Surrogate-model predictions

{"formula": "rock-salt magnesium oxide", "sg": "Fm3̄m", "case": "Baᵢ migration, charge state +2", "xc": "surrogate r2SCAN", "migration barrier [eV]": 2.38}